{"formula": "In6Ge4As2Pt3S20", "sg": "Pnna", "xc": "ML-r2SCAN+rVV10", "effective mass of a hole (m*_h) [m0]": 1.93}
{"formula": "KOH·H2O", "sg": "C2/m", "xc": "ML-r2SCAN+rVV10", "effective mass of a hole (m*_h) [m0]": 9.2}